Estimates, from a fitted model

compound | ML-estimated band gap [eV]
Ga1.59Cu0.41Se2.2 | 1.73
Rb2Nd2Mn3Ru3Se16 | 0.49
P8Zn3Cd9 | 0.85
Cd3NdP3 | 0.81
BeLaNa5Te2O11 | 3.71
LiGeP (No. 186) | 1.19
MgAsO3 | 5.12
Ni4Mn2Rb2Si4O15 | 3.66